Approximate values: calculated results with some random noise added.

For Al on La's site next to Ge on La's site in hexagonal La2O3 (P-3m1), the binding energy (positive if they attract) (between neutral defects) expected from approximate HSE06 is about -0.04 eV.
The short answer is that the approximate r2SCAN+rVV10 with HSE06 band edges electron barrier from the lower sheet into the upper for CdBr2 on Mo0.75W0.25Se2 is about 0.42 eV.
Question: For crystalline TaTiN2 on top of a-HfO2 (remark: a learned potential made the glass), what is the unrelaxed work of separation in approximate r²SCAN? Answer: 1.78 J/m².
The approximate r²SCAN prediction for the segregation energy per defect of a Σ17(530) boundary in molybdenum missing both its loosely packed atom and its tightly packed atom is -1.92 eV.
Within approximate r²SCAN, the upper bound on the migration barrier (in all three dimensions) for Fe migration by the interstitial mechanism in InGaAs2 (P-4m2, ordered zinc-blende, charge +1, unpaired electrons: 3) (remark: The search reached its limit of time before it had tried every likely hop, so a lower path is likelier than usual) comes to about 0.65 eV.
Approximate r2SCAN+rVV10 with HSE06 band edges conduction offset (film less substrate) for the NiWO4(120) [P2/c]/FeP2(010) [Pnnm] heterojunction: 0.7 eV.
At the approximate HSE06 level, the segregation energy (from the interior of Ge) for Li as an interstitial at the interface of Si0.5Ge0.5 on Ge(001) (1.55×10¹⁴ per cm²) (remark: the alloy is an ordered stand-in) is about -0.07 eV.
Estimated metastable transition level above valence band (-1/-2) for Sr_La-Sr_La in hexagonal lanthanum oxide (approximate HSE06): about 0.6 eV.
The activation energy of diffusion obtained with approximate r²SCAN for diffusion of Cu-site In via Cu vacancies in fcc copper is about 2.34 eV.
For the segregation energy (from the interior of Si0.75Ge0.25) of Na_i at the Si0.75Ge0.25/Si(110) heterointerface (1.19×10¹⁴ atoms/cm²) (remark: the alloy is an ordered stand-in), approximate r²SCAN yields 0.0 eV.
For scandium sitting on gallium or indium sites where the In0.5Ga0.5P layer meets the underlying GaAs(001) (0.78×10¹⁴ atoms/cm²), the segregation energy (from the interior of GaAs) at the approximate r²SCAN level of theory is about -0.35 eV.
